Machine-learning estimates for known or invented materials (not first-principles results):

ML-r2SCAN+rVV10 with HSE06 band edges predicts that Zr(0001) on top of ZnF2(110) (rutile structure) has an n-type SBH of 1.06 eV.
ML-r2SCAN+rVV10 with HSE06 band edges predicts that Ta(110) on top of Ga2O3(100) (β-gallia structure) has an n-type SBH of 0.18 eV.
ML-r2SCAN+rVV10 with HSE06 band edges predicts that Pt(001) on top of LaGaO3(120) (orthorhombic perovskite structure) has an n-type SBH of 3.07 eV.
ML-r2SCAN+rVV10 with HSE06 band edges predicts that W(110) on top of LiF(001) (rock salt structure) has an n-type SBH of 5.97 eV.
ML-r2SCAN+rVV10 with HSE06 band edges gives Ir(111) on CaO(110) (rock salt structure) an n-type SBH of 2.60 eV.
ML-r2SCAN+rVV10 with HSE06 band edges predicts that Os(0001) on top of ZnTiO3(10−14) (ilmenite structure) has an n-type SBH of 1.64 eV.
ML-r2SCAN+rVV10 with HSE06 band edges predicts that Pt(001) on NaCl(110) (rock salt structure) has an n-type SBH of 3.14 eV.
ML-r2SCAN+rVV10 with HSE06 band edges predicts that AgMg(110) on TiO2(110) (brookite structure) has an n-type SBH of 0.33 eV.
ML-r2SCAN+rVV10 with HSE06 band edges gives Re(0001) on top of BaO(001) (rock salt structure) an n-type SBH of 0.95 eV.
ML-r2SCAN+rVV10 with HSE06 band edges predicts that Re(0001) on top of LaAlO3(11−20) (rhombohedral perovskite structure) has an n-type SBH of 1.56 eV.
ML-r2SCAN+rVV10 with HSE06 band edges gives Ni(111) on top of Li2O(111) (antifluorite structure) an n-type SBH of 5.03 eV.
ML-r2SCAN+rVV10 with HSE06 band edges gives NiAl(110) on top of LiCl(001) (rock salt structure) an n-type SBH of 4.51 eV.
ML-r2SCAN+rVV10 with HSE06 band edges predicts that Mo(110) on top of WO3(010) (monoclinic tungsten trioxide structure) has an n-type SBH of -0.13 eV.
ML-r2SCAN+rVV10 with HSE06 band edges predicts that Y(0001) on top of SrHfO3(001) (orthorhombic perovskite structure) has an n-type SBH of 0.88 eV.
ML-r2SCAN+rVV10 with HSE06 band edges predicts that Hf(0001) on BN(0001) (layered boron nitride structure) has an n-type SBH of 2.70 eV.
ML-r2SCAN+rVV10 with HSE06 band edges predicts that Ag(111) on Mg-ended KMgF3(001) (cubic perovskite structure) has an n-type SBH of 4.71 eV.
ML-r2SCAN+rVV10 with HSE06 band edges gives Al3Sc(111) on MgTiO3(0001) (ilmenite structure) an n-type SBH of 0.88 eV.
ML-r2SCAN+rVV10 with HSE06 band edges predicts that Pt(001) on top of LaAlO3(10−14) (rhombohedral perovskite structure) has an n-type SBH of 2.37 eV.
ML-r2SCAN+rVV10 with HSE06 band edges predicts that Ni(001) on top of ZnO(11−20) (wurtzite structure) has an n-type SBH of 0.16 eV.
ML-r2SCAN+rVV10 with HSE06 band edges gives Al(001) on top of InTaO4(010) (wolframite structure) an n-type SBH of 0.98 eV.
ML-r2SCAN+rVV10 with HSE06 band edges predicts that Ag(001) on top of V2O5(001) (shcherbinaite structure) has an n-type SBH of 0.53 eV.
ML-r2SCAN+rVV10 with HSE06 band edges predicts that Re(0001) on top of SnO2(101) (rutile structure) has an n-type SBH of -0.03 eV.
ML-r2SCAN+rVV10 with HSE06 band edges gives CoAl(110) on CaF2(110) (fluorite structure) an n-type SBH of 3.82 eV.
ML-r2SCAN+rVV10 with HSE06 band edges predicts that In(101) on top of Y2Si2O7(110) (thortveitite structure) has an n-type SBH of 2.24 eV.
ML-r2SCAN+rVV10 with HSE06 band edges predicts that Ti(0001) on KCl(110) (rock salt structure) has an n-type SBH of 1.15 eV.
ML-r2SCAN+rVV10 with HSE06 band edges gives Sr(001) on top of CaF2(110) (fluorite structure) an n-type SBH of 1.69 eV.
ML-r2SCAN+rVV10 with HSE06 band edges predicts that Ni(111) on Mg2SiO4(100) (olivine structure) has an n-type SBH of 3.57 eV.
ML-r2SCAN+rVV10 with HSE06 band edges predicts that Ni(001) on top of ZnWO4(010) (wolframite structure) has an n-type SBH of 0.59 eV.
ML-r2SCAN+rVV10 with HSE06 band edges gives Ni(111) on top of WO3(−101) (monoclinic tungsten trioxide structure) an n-type SBH of 0.00 eV.
ML-r2SCAN+rVV10 with HSE06 band edges gives CuAu(101) on top of Y2SiO5(−111) (X2 oxyorthosilicate structure) an n-type SBH of 3.38 eV.
ML-r2SCAN+rVV10 with HSE06 band edges gives Ba(110) on top of Si3N4(0001) (α-silicon nitride structure) an n-type SBH of 3.21 eV.
ML-r2SCAN+rVV10 with HSE06 band edges gives Ni(111) on top of Nb2O5(100) (B-type pentoxide structure) an n-type SBH of 0.52 eV.